# Output of a DFT surrogate for known or invented materials (not calculations)

When amorphous As17Se46Te21P16 is calculated with ML-r2SCAN+rVV10 (remark: a learned potential made the glass), the dens. is 4.45 g/cm3.